ML estimates for known or invented materials (not simulated directly)

compound & functional & dipole-induced potential shift at the interface [eV] \\
\hline
Fm-3m NiSi2(111) on I-42d CuAlS2(110) & ML-r2SCAN+rVV10 & -0.27 \\
Pm-3m SrTl(100) on an I-42d MgGeP2(110) substrate & ML-r2SCAN+rVV10 & -1.13 \\
Pnma PtSi(011) on a Cmc21 ZrSiSe4(010) substrate & ML-r2SCAN+rVV10 & 0.45 \\
C2/m Ga2O3(100) on an I4/mmm Sr4As2O(001) substrate & ML-r2SCAN+rVV10 & 1.02 \\
R-3m LaCuO2(01-12) on a Fm-3m Rb2Te(111) substrate & ML-r2SCAN+rVV10 & 1.03 \\
P63/mmc MoS2(0001) on a Pnnm RuP2(101) substrate & ML-r2SCAN+rVV10 & -0.02 \\
Pm-3m KMgF3(100) on a R-3m NaHF2(01-12) substrate & ML-r2SCAN+rVV10 & 0.46 \\
Fddd RuAl2(101) on a F-43m InP(111)A substrate, coincidence cell 2 & ML-r2SCAN+rVV10 & 0.04 \\